{"compound": "La₂SnS₄", "space_group": "I-42d", "method": "ML-r2SCAN+rVV10", "effective mass of electrons [m₀]": 0.73}
{"compound": "a-S₀.₆₇Ba₀.₃₃", "method": "ML-r2SCAN+rVV10", "remark": "a learned potential made the glass", "per-atom formation energy [eV atom⁻¹]": -1.48}
{"compound": "single-layer SnS/ZrTe₂ interface", "method": "ML-r2SCAN+rVV10 with HSE06 band edges", "remark": "this method failed a lab check", "n-type Schottky barrier [eV]": 1.76}
{"compound": "full-Heusler AlHfRu₂(110) surface", "method": "ML-r2SCAN+rVV10", "γ_surf [J/m²]": 2.71}
{"compound": "BaWO₄", "space_group": "I4₁/a", "method": "ML-r²SCAN", "static ε_r": 8.8}
{"compound": "a-Ge₀.₈Si₀.₁₈La₀.₀₂Ox", "method": "ML-r2SCAN+rVV10", "remark": "a learned potential made the glass", "per-atom formation energy [eV atom⁻¹]": -1.98}
{"compound": "CuTe(001)/Cr₅B₃(101)", "method": "ML-r2SCAN+rVV10", "remark": "this method failed a lab check", "ideal work of separation [J/m²]": 1.78}
{"compound": "Sr₆RhPd₂(30-1) surface", "space_group": "P2₁/c", "method": "ML-r²SCAN", "WF [eV]": 2.59}
{"compound": "ScAl₃(100)/orthorhombic SrZrO₃(010)", "method": "ML-r2SCAN+rVV10", "remark": "this method failed a lab check", "ideal work of separation [J/m²]": 1.74}
{"compound": "GaN(10-10)–Co interface", "method": "ML-r²SCAN", "specific interface energy γ_i [J/m²]": 2.93}
{"compound": "hydrogen in nickel at 650 K", "method": "ML-r²SCAN", "grain-boundary segregation free energy ΔG_seg [eV]": -0.28}
{"compound": "Si₀.₈Al₀.₂O₁.₉–SiGe₃ interface", "method": "ML-r2SCAN with hybrid band edges", "remark": "a learned potential made the glass; this method failed a lab check", "CBO (insulator − the semiconductor) [eV]": 3.87}